Throughout this document, values are a machine-learned model's estimates of what the named functional would produce, not calculations or measurements. Some random noise has been added.

For a complex of the B_i defect and one W atom in an interstitial position at nearest-neighbour separation in Ge (Fd-3m), the ML-estimated HSE06 neutral complex binding energy is about 1.8 eV.
Going by ML-estimated HSE06, the neutral-pair binding energy for a complex of interstitial Hf and one Fe atom in an interstitial position at nearest-neighbour separation in Si (Fd-3m) should be about 1.3 eV.
What does ML-estimated HSE06 give for the binding energy (drop in energy from two distant neutral defects to one neutral pair) of germanium containing Au substituting for Ge and the Ta interstitial as nearest neighbours? 1.8 eV.
The ML-estimated HSE06 data give the defect-defect binding energy for one Na atom in place of a host Si atom immediately neighbouring an extra Ru atom between lattice sites in SiGe (F-43m) (remark: all defects neutral) as 2.0 eV.
Going by ML-estimated HSE06, the interstitial trapping energy (energy before capture minus energy after, neutral charge states throughout) for the Au_i defect held at a vacant site bordered by three S in substitutional positions in germanium should be about 2.7 eV.
Next is a vacancy whose nearest neighbours include two Ga and two Sn in silicon, where ML-estimated HSE06 puts the total complex binding energy (summed formation energies of the neutral constituents minus that of the neutral cluster) at 4.91 eV.
Here the interstitial trapping energy (energy before capture minus energy after, neutral charge states throughout) for an extra Li atom between lattice sites attached to the dopant-decorated vacancy Be4V in Si is given by ML-estimated HSE06 as about 2.0 eV.
For the dopant-decorated vacancy Al3V in germanium with an extra Cr atom between lattice sites attached, the attachment energy (one extra neutral interstitial joining a neutral cluster, positive if bound) at the ML-estimated HSE06 level of theory is about 2.7 eV.
Our ML-estimated HSE06 estimate of the total complex binding energy (summed formation energies of the neutral constituents minus that of the neutral cluster) for a vacancy decorated with two Se and two S on adjacent substitutional sites in Si (Fd-3m) is 11.1 eV.
For the Mn-on-Si substitution next to Sb on the Si sublattice in SiGe, ordered as zinc blende (the real alloy is random), the pair dissociation energy (energy needed to split the neutral pair into isolated neutral defects) expected from ML-estimated HSE06 is about 1.6 eV.
The entry for Ta substituting for Si immediately neighbouring a single S atom replacing Ge in SiGe, ordered as zinc blende (the real alloy is random) (remark: all defects neutral) records the ML-estimated HSE06 defect-defect binding energy as about 1.8 eV.
If ML-estimated HSE06 is used for substitutional Cu in the first coordination shell of Sb occupying one Ge site in germanium, the resulting pair binding strength (energy by which the neutral pair lies below its separate neutral constituents) is about 1.39 eV.
The entry for a vacant site bordered by three As and one Se in substitutional positions in Ge (Fd-3m) (remark: all defects neutral) records the ML-estimated HSE06 total binding energy as about 6.65 eV.
The entry for a complex of one Zr atom in place of a host Si atom and interstitial B at nearest-neighbour separation in Si (Fd-3m) records the ML-estimated HSE06 neutral-pair binding energy as 3.8 eV.
Within the ML-estimated HSE06 approximation, the neutral-pair binding energy (positive when the pair is more stable than its separate neutral parts) for germanium in which a monovacancy has captured a single Mo interstitial takes the value about 2.9 eV.
The ML-estimated HSE06 prediction for the total binding energy (neutral cluster relative to all its separate neutral parts, positive if bound) of a monovacancy with three S and one Se substituted in its first shell in Ge is about 8.52 eV.
The predicted interstitial-to-cluster binding energy for Mn at an interstitial site trapped by the vacancy-centred Si4V cluster in Ge (Fd-3m) (remark: all defects neutral), using ML-estimated HSE06, is 4.22 eV.
